The (110) surface plane of GaZn4 (space group I4/m, #87) was studied in ML-r2SCAN meta-GGA, where its vacuum work function equals 4.2 eV.